AgGeOSe in P6₃/mmc, #194 by ML-r2SCAN+rVV10 => reflectance (633 nm) 26.1 %
Au₃Fe₂La in Imm2, #44 by ML-r²SCAN => reflectance (633 nm) 56.4 %
CuZn₃Ca₂Ge₄ in P4̄m2, #115 by ML-r²SCAN => reflectance (633 nm) 47.1 %
YCaAu2In2 in P-3m1 by ML-r²SCAN => reflectance (633 nm) 56.3 %